A fitted model's guesses for known or invented materials:

Within ML-r2SCAN+U, PbCo2Fe2O8 in I41cd is found to have a predicted lowest direct bandgap of 1.33 eV.
PbZr7O16 in P1 was studied in ML-HSE06, where its predicted lowest direct bandgap equals 3.88 eV.
Within ML-HSE06, PbBiHfO4Cl in P2_1/c is found to have a predicted lowest direct bandgap of 3.51 eV.
KLiZn4GaBi4P3 in P-1 was studied in ML-HSE06, where its predicted lowest direct bandgap equals 0.73 eV.
Within ML-r2SCAN, MgSr2S3 in Cmc2_1 is found to have a predicted lowest direct bandgap of 3.35 eV.
GaAs3O6 in P-1 was studied in ML-HSEsol, where its predicted lowest direct bandgap equals 4.76 eV.
CuAuSiSe3 in Cm was studied in ML-r2SCAN+rVV10, where its predicted lowest direct bandgap equals 0.84 eV.
Within ML-r2SCAN+rVV10, K2NaBP2 in C2/m is found to have a predicted lowest direct bandgap of 2.26 eV.
Within ML-HSE06, SnGe4O9 in C2 is found to have a predicted lowest direct bandgap of 4.75 eV.
Within ML-r2SCAN, Ca2Al2O5 in C2/c is found to have a predicted lowest direct bandgap of 4.54 eV.
RbTl(SH)2 in I4/m was studied in ML-HSE06, where its predicted lowest direct bandgap equals 2.91 eV.
Ba3YScSe6 in R-3c was studied in ML-r2SCAN+rVV10, where its predicted lowest direct bandgap equals 2.16 eV.
Ba2CdSbP in Cmc2_1 was studied in ML-r2SCAN+rVV10, where its predicted lowest direct bandgap equals 0.76 eV.
Ba2HgS3 in Pnma was studied in ML-HSE06, where its predicted lowest direct bandgap equals 2.42 eV.
Sr6TcO8 in Fm-3m was studied in ML-r2SCAN+U+rVV10, where its predicted lowest direct bandgap equals 2.06 eV.
MgCo3Te4 in I-42m was studied in ML-HSE06, where its predicted lowest direct bandgap equals 2.10 eV.
KNb5O13 in Pbcm was studied in ML-HSE06, where its predicted lowest direct bandgap equals 4.14 eV.
RaBiO2I in C222 was studied in ML-HSE06, where its predicted lowest direct bandgap equals 4.04 eV.
C2H4N8O2Zn in C2/c was studied in ML-HSE06, where its predicted lowest direct bandgap equals 5.65 eV.
Mg3Mn3O4(CaO3)2 in P1 was studied in ML-r2SCAN+U, where its predicted lowest direct bandgap equals 0.80 eV.
Within ML-HSE06, Li3MnO3 in P42/mnm is found to have a predicted lowest direct bandgap of 3.86 eV.
NaSn in Ama2 was studied in ML-HSE06, where its predicted lowest direct bandgap equals 0.82 eV.
CsSr2PaSe5 in Immm was studied in ML-HSE06, where its predicted lowest direct bandgap equals 2.25 eV.
CsBeVS3 in C2/m was studied in ML-PBEsol, where its predicted lowest direct bandgap equals 0.30 eV.